TiNb2C2 (space group R-3m) / ML-DFT (r2SCAN) / plasma energy ħω_p (r2SCAN): 3.51 eV
Y6WO12 (space group P2_1/c) / ML-r2SCAN+rVV10 / bulk modulus B: 156 GPa
lithium aluminum layered double hydroxide chloride (space group P-1) / ML-r2SCAN+rVV10 / predicted band-gap energy: 5.83 eV
Ga0.125In0.875As/Hg0.3125Mg0.6875S0.625Te0.375 interface, pseudomorphic on InP(001) / ML-HSE06 + SOC (remark: this method failed a lab check) / conduction band offset (Hg0.3125Mg0.6875S0.625Te0.375 relative to In0.875Ga0.125As): 0.57 eV
(311)-oriented ScRu2In surface (space group Fm-3m) / ML-DFT (r2SCAN) / work function: 3.80 eV
(210)-oriented LiMnNiAl surface (space group F-43m) / ML-DFT (r2SCAN) / surface formation energy: 1.68 J/m^2
NbTe2Cl6 (space group P-1) / ML-hybrid DFT (HSE06) / predicted band-gap energy: 1.31 eV
In0.625Ga0.375As/In0.875Ga0.125As0.875Sb0.125 on In0.3125Ga0.6875Sb(110) / ML-HSE06 + SOC (remark: this method failed a lab check) / valence band offset (In0.625Ga0.375As relative to In0.875Ga0.125As0.875Sb0.125): 0.00 eV
YAgOTe (space group P4/nmm) / ML-hybrid DFT (HSE06) / ε_inf: 7.29
Fe92B6Nb2 glass / ML-DFT (r2SCAN) (remark: a learned potential made the glass) / mass density: 7.60 g/cm³
amorphous MgO-Ga2O3-TiO2-Al2O3 (molar ratio 69.8:13:11.8:5.3) / ML-DFT (r2SCAN) (remark: a learned potential made the glass) / static dielectric constant ε0: 11.7
Tl2FeO4 (space group Pnma) / ML-r2SCAN+U / bulk modulus B: 84 GPa